Surrogate-model predictions

{"compound": "C2/c SrGa₄O₇(100)/Pnma TlF₃(010) stack", "method": "ML-predicted r2SCAN+rVV10", "work of separation [J/m²]": 1.1}